Surrogate-model predictions

With ML-estimated r²SCAN+rVV10, we obtain for orthorhombic BaZnF$_4$(010) with a tetragonal Bi$_2$O$_2$Se(101) overlayer an ideal work of separation (W$_{sep}$) of 0.31 J m⁻².
Calculations on P21/c Ba3P14(010) on F-43m InSb(100) with ML-estimated r²SCAN+rVV10 yield an ideal work of separation (W$_{sep}$) of 0.73 J m⁻².
Calculations on tetragonal Ga$_2$Te$_5$(121) with a hexagonal NiSb(0001) overlayer with ML-estimated r²SCAN+rVV10 (remark: this method failed a lab check: work of separation) yield an ideal work of separation (W$_{sep}$) of 2.09 J m⁻².
Calculations on Au(001) on ZrSi(210) (FeB structure) with ML-estimated r²SCAN+rVV10 (remark: this method has passed no lab check, and failed one on pairs that react) yield a separation work of 2.68 J m⁻².